# Machine-learning estimates for possibly hypothetical materials (not simulated directly)

Cr on Zn's site in CdZnGe2P4 (I-4) was studied in ML-HSE06 (remark: further charges may be stable), where its charge-state transition level (+1/0) referenced to the VBM equals 0.26 eV. The point defect S(i) in cubic magnesium monosulfide (Fm-3m, No. 225) was studied in ML-r²SCAN with HSE06 band edges (remark: further charges may be stable), where its charge-state transition level (+1/0) referenced to the VBM equals 0.81 eV. Sr on Ag's site in Ag2In2SeS3 (C2) was studied in ML-HSE06 (remark: further charges may be stable), where its charge-state transition level (+1/0) referenced to the VBM equals 1.35 eV. Within ML-r²SCAN with HSE06 band edges, Sr on Si's site in SrSiO3 (R-3m) (remark: further charges may be stable) is found to have a charge-state transition level (+1/0) referenced to the VBM of 0.83 eV. The point defect F(O) in rhombohedral zinc metatitanate (R-3, No. 148) was studied in ML-r²SCAN with HSE06 band edges (remark: further charges may be stable), where its charge-state transition level (+1/0) referenced to the VBM equals 3.92 eV. The point defect Si(O) in trigonal Mg2ZnO3 (P-3m1, No. 164) was studied in ML-HSE06 (remark: further charges may be stable), where its charge-state transition level (+1/0) referenced to the VBM equals 2.86 eV. The point defect P(O) in orthorhombic BaZnTe2O7 (Ama2, No. 40) was studied in ML-r²SCAN with HSE06 band edges (remark: further charges may be stable), where its charge-state transition level (+1/0) referenced to the VBM equals 2.45 eV. Within ML-HSE06, interstitial H in ZrTiW4O16 (P6322) (remark: further charges may be stable) is found to have a charge-state transition level (+1/0) referenced to the VBM of 3.59 eV. Within ML-r²SCAN with HSE06 band edges, Cu on Ge's site in Ca2Ge (Pnma) (remark: further charges may be stable) is found to have a charge-state transition level (+1/0) referenced to the VBM of 0.14 eV. The point defect Ge(B) in trigonal boron arsenate (P3121, No. 152) was studied in ML-DD-RSH-CAM (remark: further charges may be stable), where its charge-state transition level (+1/0) referenced to the VBM equals 6.27 eV. The point defect Se(F) in tetragonal Sr2SeF2 (I4/mmm, No. 139) was studied in ML-HSE06 (remark: further charges may be stable), where its charge-state transition level (+1/0) referenced to the VBM equals 0.89 eV. The point defect Si(Ga) in monoclinic ordered Ga0.75Al0.25N (Cm, No. 8) was studied in ML-DD-RSH-CAM (remark: further charges may be stable), where its charge-state transition level (+1/0) referenced to the VBM equals 4.29 eV. Within ML-r²SCAN+rVV10 with HSE06 band edges, the point defect Sb(Sn) in tetragonal MgZnSn2As4 (I-4, No. 82) (remark: further charges may be stable) is found to have a charge-state transition level (+1/0) referenced to the VBM of 0.97 eV. Within ML-r²SCAN with HSE06 band edges, Rb on La's site in RbLaZnTe3 (C2/m) (remark: further charges may be stable) is found to have a charge-state transition level (+1/0) referenced to the VBM of 0.26 eV. The point defect Cr(Ti) in triclinic ordered Hf0.5Ti0.5O2 (P-1, No. 2) was studied in ML-HSE06 (remark: further charges may be stable), where its charge-state transition level (+1/0) referenced to the VBM equals 1.51 eV. Se on As's site in MgAs10 (Cmc21) was studied in ML-DD-RSH-CAM (remark: further charges may be stable), where its charge-state transition level (+1/0) referenced to the VBM equals 1.11 eV. Within ML-r²SCAN with HSE06 band edges, the point defect N(i) in tetragonal Ca2ZnN2 (I4/mmm, No. 139) (remark: further charges may be stable) is found to have a charge-state transition level (+1/0) referenced to the VBM of 0.46 eV. The point defect V(O) in cubic CdRh2O4 (Fd-3m, No. 227) was studied in ML-HSE06 (remark: further charges may be stable), where its charge-state transition level (+1/0) referenced to the VBM equals 0.72 eV. Within ML-DD-RSH-CAM, the point defect Nb(Lu) in tetragonal lutetium orthoniobate (I41/a, No. 88) (remark: further charges may be stable) is found to have a charge-state transition level (+1/0) referenced to the VBM of 4.89 eV. Within ML-r²SCAN with HSE06 band edges, the point defect Ni(V) in monoclinic AlHfVO6 (Pc, No. 7) (remark: further charges may be stable) is found to have a charge-state transition level (+1/0) referenced to the VBM of 0.62 eV. Within ML-HSE06, the point defect O(P) in rhombohedral ZnInPS (R3m, No. 160) (remark: further charges may be stable) is found to have a charge-state transition level (+1/0) referenced to the VBM of 1.52 eV. Within ML-r²SCAN with HSE06 band edges, the point defect P(S) in bowieite (dirhodium trisulfide) (remark: further charges may be stable) is found to have a charge-state transition level (+1/0) referenced to the VBM of 0.18 eV. Within ML-PBE0, the point defect O(i) in orthorhombic Sn3P4 (Cmc21, No. 36) (remark: further charges may be stable) is found to have a charge-state transition level (+1/0) referenced to the VBM of 0.18 eV. Se on As's site in Ba2SrAs4 (Fdd2) was studied in ML-r²SCAN+rVV10 with HSE06 band edges (remark: further charges may be stable), where its charge-state transition level (+1/0) referenced to the VBM equals 0.52 eV.